Neural-network predictions (not calculations)

amorphous Ta53As47 oxynitride with 27% N
functional: ML-DFT (r2SCAN)
remark: a learned potential made the glass
predicted gap with tail states: 2.47 eV

AsGeS (Pnna, no. 52)
functional: ML-r2SCAN+rVV10
bulk modulus: 28.4 GPa

Bi (R-3m), dilute Ni solute
functional: ML-r2SCAN+rVV10
solution enthalpy referenced to the pure solute element: 1.80 eV

F4PdRb2 (C2/m, no. 12), (001) surface
functional: ML-r2SCAN+rVV10
IP: 5.27 eV

BaSn0.25Ti0.75O3/CaHfO3 on SrZr0.5Sn0.5O3(001)
functional: an ML model of a dielectric-dependent hybrid + SOC
remark: this method failed a lab check
ΔEv (BaSn0.25Ti0.75O3 relative to CaHfO3): 0.47 eV

Ga–As–Te–Se glass (8 at.% Ga, 27 at.% As, 19 at.% Te and 46 at.% Se)
functional: ML-hybrid DFT (HSE06)
remark: a learned potential made the glass
predicted Eg (without band tails): 1.77 eV

P63/mmc BN(0001) on R-3c Al2O3(0001)
functional: ML-r2SCAN+rVV10
remark: this method failed a lab check
ideal work of separation: 0.51 J/m2

1L PtS2 contacted by AuAl2(111)
functional: ML-r2SCAN+rVV10
unrelaxed work of separation W_sep: 1.14 J/m2

HfC on ZnSe(110)
functional: ML-DFT (r2SCAN)
interface energy per unit area: 0.41 J/m2

CoSn electrode on amorphous HfO2
functional: ML-DFT (r2SCAN)
remark: a learned potential made the glass; this method failed a lab check
EWF: 4.35 eV

O7WZr2 (C2, no. 5), (11-1) surface, from the bulk band edges
functional: ML-DFT (r2SCAN)
IP: 7.67 eV

hafnium zinc indium oxide glass (Zn/(Hf+Zn+In) = 0.33, In/(Hf+Zn+In) = 0.29)
functional: ML-r2SCAN+rVV10
remark: a learned potential made the glass
formation energy E_f: -2.57 eV per atom

Cs2AuI4Cl2 (P-1)
functional: ML-r2SCAN+rVV10
me*: 0.83 mₑ

monoclinic AlNbO4(20-1) deposited on t-HfO2(100)
functional: ML-r2SCAN+rVV10 with HSE06 band edges
ΔEv (AlNbO4 relative to HfO2): 0.45 eV

CuZnIrO4 (Imma)
functional: ML-DFT (r2SCAN)
predicted bandgap: 0.00 eV

BaSnSr (F-43m, no. 216), (331) surface
functional: ML-BEEF-vdW, on RPBE's structures
CO adsorption energy (BEEF-vdW): -0.77 eV

CoP3Si2 (Imm2, no. 44)
functional: ML-DFT (r2SCAN)
plasma frequency: 1.43 eV

HfRhAs (Aem2)
functional: ML-hybrid DFT (HSE06)
predicted bandgap: 0.00 eV

K solute in Co at 500 K
functional: ML-DFT (r2SCAN)
free energy change per solute atom on segregation from the bulk to grain boundaries: -1.89 eV

CH5N5O6PbS (P-1, no. 2)
functional: ML-DFT (r2SCAN)
high-frequency dielectric constant ε∞ (r2SCAN): 3.10

O64PdTi7Zr24 (Cm, no. 8)
functional: ML-hybrid DFT (HSE06)
predicted bandgap: 3.38 eV

La3Ru3Ga (Cmcm), (110) surface
functional: ML-DFT (r2SCAN)
specific surface energy: 1.00 J/m2

Al4CaO8Sr (Cmmm, no. 65)
functional: ML-hybrid DFT (HSE06)
εs: 11.6

Co3Mn4Nb4Rh (C2/m, no. 12)
functional: ML-DFT (r2SCAN)
predicted bandgap: 0.00 eV

In2SeSn (I-42d, no. 122)
functional: ML-DFT (r2SCAN)
formation energy per atom: -0.29 eV per atom

Sb–Se glass (27 at.% Sb and 73 at.% Se)
functional: ML-r2SCAN+D3
remark: a learned potential made the glass
energy of formation: -0.07 eV per atom

O20SnTi9 (C2/m, no. 12), neutral oxygen vacancy, under oxygen-rich conditions
functional: ML-DFT (r2SCAN)
E_f: 3.87 eV

CdIr2Se4 (Fd-3m, no. 227), (100) surface, from the bulk band edges
functional: ML-DFT (r2SCAN)
IP: 5.10 eV

INa3Sb (C2/m, no. 12)
functional: ML-r2SCAN+rVV10
shear modulus μ: 8.5 GPa

Cs8CrS5(N3)3F (P1)
functional: ML-r2SCAN+rVV10
bulk modulus: 14.1 GPa

BNi8 (I4/mmm, no. 139), (100) surface
functional: an ML model of the study of adsorption in HSE06 (starting from r2SCAN's structures)
E_ads of CO (HSE06): -2.07 eV

Cd5K10Si2Sn3 (P6_3/mmc, no. 194)
functional: ML-hybrid DFT (HSE06)
predicted bandgap: 0.58 eV